| formula | method | band offset CBM(film) − CBM(substrate) [eV] |
|---|---|---|
| B(11-20) [R-3m] deposited on SiSe2(010) [Ibam] | ML-r²SCAN+rVV10 with HSE06 band edges | 1.46 |